Properties predicted by machine learning for possibly hypothetical materials (not first-principles results).

[ML-r²SCAN] rhombohedral Na2BiTaO6 (R3, No. 146), neutral O-site vacancy (V_O), O-rich: E_form = 1.54 eV